crystal, theory, remark, electron barrier [eV]
Pt3In/InP(001) contact, ML-r²SCAN with HSE06 band edges, this method failed a lab check, 0.44
LaIr5 on ZnO(0001), ML-r²SCAN with HSE06 band edges, this method failed a lab check, -0.41
ScGa3/GaP(001) contact, ML-r²SCAN with HSE06 band edges, this method failed a lab check, 0.89
HfNi2Ga/CdSe(0001) contact, ML-r²SCAN with HSE06 band edges, this method failed a lab check, -0.52
ScB2/H-terminated diamond(001) contact, ML-r²SCAN with HSE06 band edges, this method failed a lab check, 4.79
GdB6/H-terminated diamond(110) contact, ML-r²SCAN with HSE06 band edges, this method failed a lab check; 4f levels left out, 4.45
"YH2/Si(001) contact, with Mg segregation", ML-r²SCAN with HSE06 band edges, this method failed a lab check, 0.15
Ti3Cu4/ZnO(0001) contact, ML-r²SCAN with HSE06 band edges, this method failed a lab check, -0.68
OsB2/O-terminated diamond(001) contact, ML-r²SCAN with HSE06 band edges, this method failed a lab check, 3.17
Re2P/Si(111) contact, ML-r²SCAN with HSE06 band edges, this method failed a lab check, 0.51
TaIr on ZnO(0001), ML-r²SCAN with HSE06 band edges, this method failed a lab check, -0.61
ReO3 on BP(001), ML-r²SCAN with HSE06 band edges, this method failed a lab check, 1.12
Zr3Ir/CdZnTe2(110) contact, ML-r²SCAN with HSE06 band edges, this method failed a lab check, 0.34
NbCrN/diamond(001) contact, ML-r²SCAN with HSE06 band edges, this method failed a lab check, 4.21
LaIr5 on AlGaN2(0001), ML-r²SCAN with HSE06 band edges, this method failed a lab check, 1.62
AuPb2 on GaN(10-10), ML-r²SCAN with HSE06 band edges, this method failed a lab check, 1.19